Mn2ZrSn4O12 (P4/nbm, No. 125) by ML-r2SCAN+U (remark: without LO-TO splitting) -> top zone-centre optical mode 740 cm⁻¹
Pr3SiO2N3 (Fmm2, No. 42) by ML-DFT-r2SCAN (remark: without LO-TO splitting) -> top zone-centre optical mode 877 cm⁻¹
Hf2ZrSiSnO10 (I4/m, No. 87) by ML-DFT-r2SCAN (remark: without LO-TO splitting) -> top zone-centre optical mode 883 cm⁻¹
MgCd2HgTe3S (C2/c, No. 15) by ML-r2SCAN+rVV10 (remark: without LO-TO splitting) -> top zone-centre optical mode 335 cm⁻¹
HgMgS4 (P2_1/c, No. 14) by ML-HSEsol (remark: without LO-TO splitting) -> top zone-centre optical mode 522 cm⁻¹
K4CuO3 (I212121) by ML-r2SCAN+U+rVV10 (remark: without LO-TO splitting) -> top zone-centre optical mode 535 cm⁻¹
Ba5La2Nd2MoO14 (Cm, No. 8) by ML-DFT-r2SCAN (remark: without LO-TO splitting) -> top zone-centre optical mode 717 cm⁻¹
BeSO4 (beryllium sulphate) (I-4, No. 82) by ML-r2SCAN+U (remark: without LO-TO splitting) -> top zone-centre optical mode 1166 cm⁻¹
La4Cu2F (I4/mmm, No. 139) by ML-DFT-r2SCAN (remark: without LO-TO splitting) -> top zone-centre optical mode 222 cm⁻¹
ZnCoF4 (P21/c) by ML-r2SCAN+U (remark: without LO-TO splitting) -> top zone-centre optical mode 508 cm⁻¹
NaAlSi2C3 (P4_2/mmc, No. 131) by ML-DFT-r2SCAN (remark: without LO-TO splitting) -> top zone-centre optical mode 987 cm⁻¹
NaSiBiPd2Ru2O13 (P312, No. 149) by ML-DFT-HSE06 (remark: without LO-TO splitting) -> top zone-centre optical mode 766 cm⁻¹
Ba2SnO4 (dibarium stannate) (Imma, No. 74) by ML-DFT-r2SCAN (remark: without LO-TO splitting) -> top zone-centre optical mode 664 cm⁻¹
ScAlN2 (Pmc21) by ML-DFT-r2SCAN (remark: without LO-TO splitting) -> top zone-centre optical mode 734 cm⁻¹
C11H19NO (P-1, No. 2) by ML-r2SCAN+rVV10 (remark: without LO-TO splitting) -> top zone-centre optical mode 3212 cm⁻¹
LiLaW2O8 (P-1) by ML-r2SCAN+U (remark: without LO-TO splitting) -> top zone-centre optical mode 944 cm⁻¹
BaO2 (barium dioxide) (C2/c, No. 15) by ML-r2SCAN+rVV10 (remark: without LO-TO splitting) -> top zone-centre optical mode 919 cm⁻¹
BiInF6 (R-3, No. 148) by ML-r2SCAN0 (remark: without LO-TO splitting) -> top zone-centre optical mode 566 cm⁻¹
ZnMnCuF (P23, No. 195) by ML-r2SCAN+rVV10 (remark: without LO-TO splitting) -> top zone-centre optical mode 342 cm⁻¹
Ba4Cu3S2O4F2 (P-1, No. 2) by ML-r2SCAN+U (remark: without LO-TO splitting) -> top zone-centre optical mode 541 cm⁻¹
NaInFeTaO6 (R3, No. 146) by ML-r2SCAN+U (remark: without LO-TO splitting) -> top zone-centre optical mode 808 cm⁻¹
KLi(NH2)2 (Pnma, No. 62) by ML-r2SCAN+rVV10 (remark: without LO-TO splitting) -> top zone-centre optical mode 3536 cm⁻¹
Ni2PdNpO8 (Cmmm, No. 65) by ML-r2SCAN+U (remark: without LO-TO splitting) -> top zone-centre optical mode 715 cm⁻¹
W26S53 (Cm) by ML-DFT-r2SCAN (remark: without LO-TO splitting) -> top zone-centre optical mode 461 cm⁻¹